Throughout this document, values are a machine-learned model's estimates of what the named functional would produce, not calculations or measurements. Some random noise has been added.

The ML-DFT-HSE06 value of the binding energy (neutral pair from neutral constituents, positive means attraction) for the F_N-Sb_B complex in hexagonal boron nitride is 5.1 eV.
Next is the complex formed by interstitial carbon and interstitial manganese in antiferrodistortive SrTiO3, where ML-DFT-HSE06 puts the association energy for neutral pair from neutral constituents (energy released on pairing) at 4.6 eV.
Result for the complex formed by a Cl interstitial and Mn at a substitutional site in C (Fd-3m), ML-DFT-HSE06 level, pair binding energy (positive = bound) for neutral pair from neutral constituents: 3.34 eV.
In the ML-DFT-HSE06 description of the Cu(i)-Co(Zn) associate in zincblende zinc monoselenide, the E_bind (isolated defects minus complex) for neutral pair from neutral constituents is about 0.9 eV.
As for the Co_Si–Ta_i center in sinoite (Si2N2O), the binding energy (positive if they attract) (between neutral defects) with ML-DFT-HSE06 comes out at 6.47 eV.
ML-DFT-HSE06 | a Cu–Li defect pair (Cu_Hf–Liᵢ) in hafnia (Pca2₁) | binding energy (positive if they attract) (between neutral defects) | 5.5 eV
What does ML-DFT-HSE06 give for the association energy for neutral pair from neutral constituents (energy released on pairing) of the (Cd(In) + Feᵢ) complex in CuAu-I ordered GaInAs₂ (an ordered alloy)? 1.1 eV.
Our ML-DFT-HSE06 estimate of the binding energy (neutral pair from neutral constituents, positive means attraction) for the (C_O + H_O) complex in rhombohedral AlLaO3 (R-3c) is 1.04 eV.
Entry for the Ca(N)–Hfᵢ center in Si₂N₂O (disilicon dinitride oxide) (Cmc2₁, #36): ML-DFT-HSE06 pairing energy for neutral defects (isolated defects minus complex) = 3.79 eV.
For the binding energy Eb for neutral pair from neutral constituents (positive = bound) of N on C's site next to interstitial Pt in 4H-SiC (P63mc), ML-DFT-HSE06 yields 2.5 eV.
Based on ML-DFT-HSE06, the binding energy E<sub>b</sub> for neutral pair from neutral constituents (> 0 is attractive) for interstitial Fe next to interstitial Nb in Cu2O (Pn-3m) is estimated at about 2.5 eV.
The ML-DFT-HSE06 binding energy (positive if they attract) (between neutral defects) for S on N's site next to Sc on B's site in h-BN (P63/mmc) is 2.39 eV.
The ML-DFT-HSE06 value of the pairing energy (neutral defects, positive means attraction) for a Ga atom occupying a Cu lattice site paired with S in an interstitial position in cuprite dicopper oxide is about 2.83 eV.
Here the pair binding energy (neutral charge states, negative if unbound) for the nearest-neighbour pair of one Si atom in place of a host Mo atom and an empty Se lattice site in MoSe$_{2}$ monolayer is given by ML-DFT-HSE06 as 2.52 eV.
ML-DFT-HSE06 binding energy of the complex (neutral pair from neutral constituents, > 0 is attractive) for a hydrogen–arsenic defect pair (H_i–As_Zn) in InGaZnO4 (P2/m, ordered alloy structure): about 1.0 eV.
The binding energy Eb (positive if bound) for neutral defects that ML-DFT-HSE06 assigns to As on C's site next to interstitial Pt in C (Fd-3m) is about 2.8 eV.
The ML-DFT-HSE06 prediction for the Eb (neutral defects, energy released on pairing) of Re on Zn's site next to interstitial Mn in wurtzite ZnO (P63mc) is about 2.8 eV.
